# Output of a DFT surrogate for real and hypothetical materials (not calculations)

When Ca2Rh4TeZr3 in P-4m2 is calculated with ML-r²SCAN, the fraction of daylight transmitted by a 10-nm-thick film is 32 %.